These calculated values have been blurred a little, so none is exact

A P atom occupying a Si site paired with Ti replacing a Si atom in 4H-SiC (P63mc) was studied in approximate HSE06, where its transition level above valence band (+1/0) equals 2.43 eV. Within approximate r2SCAN, substitutional Sn on the Y sublattice diffusing with a Y vacancy with charge -2 in YOF (R-3m) (rhombohedral) is found to have a migration energy (within the (0 0 1) plane) of 3 eV. The Al_C-O_C pair in diamond was studied in approximate HSE06, where its location of ε(-1/-2) above the valence band edge equals 4.83 eV. Within approximate HSE06, a nearest-neighbor pair of Li replacing a Ga atom and a C atom occupying an O site in β-Ga2O3 (C2/m) (remark: C_O–Li_Ga(-1) has rearranged away from the named sites; C_O–Li_Ga(-2) has rearranged away from the named sites) is found to have a -1/-2 thermodynamic level (from VBM) of 3.72 eV. Within approximate HSE06, Ba occupying one Hf site next to a single Ba atom replacing Hf in monoclinic HfO2 (remark: Ba_Hf–Ba_Hf(-2) has rearranged away from the named sites) is found to have a -2/-4 thermodynamic level below the CBM of 3.48 eV. Within approximate HSE06, a Mg_Zn substitution paired with a V_O vacancy in InGaZnO4 (P2/m) (an ordered alloy) is found to have a fixed-charge binding energy (q = +2) of -0.36 eV. A nearest-neighbor pair of an O atom occupying a N site and Fe replacing a Ga atom in wurtzite GaN was studied in approximate HSE06, where its binding energy (positive if they attract) (Fermi level at the conduction band's bottom) equals 0.77 eV. Within approximate DFT-r2SCAN, diffusion of interstitial vanadium in corundum Al2O3 (doubly positive, unpaired electrons: 3) is found to have a barrier to migration in the [0 0 1] direction of 3.4 eV. Ga on Hf's site next to Ga on Hf's site in HfZrO4 (Pc) (an ordered alloy) was studied in approximate HSE06 (remark: the host may rearrange around Ga_Hf–Ga_Hf(+1); a lower state of Ga_Hf–Ga_Hf(+1) may be missing; the host may rearrange around Ga_Hf(+1)), where its complex binding energy with E_F at the host's own trapped hole's level equals 1.53 eV. Within approximate HSE06, an antimony atom occupying a silicon site paired with a vacant silicon site in SiGe, ordered as zinc blende (the real alloy is random) (remark: Sb_Si–v_Si(0) can rearrange into a lower defect; Sb_Si–v_Si(-1) can rearrange into a lower defect; Sb_Si–v_Si can rearrange into a lower defect) is found to have an energy of the 0/-1 transition below the conduction band bottom of 0.66 eV. Within approximate r2SCAN, the 0 state of the interstitial Ru atom in ZnS (F-43m) (zinc-blende, unpaired electrons: 2) is found to have a diffusion barrier (in all three dimensions) of 0.81 eV. Within approximate HSE06, Sc at a site normally held by Zr directly beside the H interstitial in monoclinic ZrO2 (remark: the host may rearrange around Sc_Zr(+1)) is found to have a binding energy with the Fermi level at the host's own trapped hole's level of 0.2 eV. A H interstitial beside Te replacing a P atom in zinc-blende GaP was studied in approximate HSE06, where its stabilization energy of the pair in Te_P(+1) + H_i(-1) → Te_P–H_i(0) equals 0.8 eV. The Mg_Si-F_i complex in α-quartz SiO2 was studied in approximate HSE06 (remark: Mg_Si–F_i(0) can rearrange into a lower defect; Mg_Si–F_i can rearrange into a lower defect; the host may rearrange around Mg_Si(0); F_i can rearrange into a lower defect), where its neutral complex dissociation energy equals 1.26 eV. A nearest-neighbor pair of a Pt_Si substitution and In substituting for Si in silicon was studied in approximate HSE06, where its 0/-1 level relative to the VBM equals 0.36 eV. Within approximate HSE06, F on O's site next to Mg on Ti's site in rutile TiO2 (P42/mnm) (remark: sensitive to the host's soft mode) is found to have a binding energy (positive if they attract) (F_O(+1) + Mg_Ti(-2) → F_O–Mg_Ti(-1)) of 0.16 eV.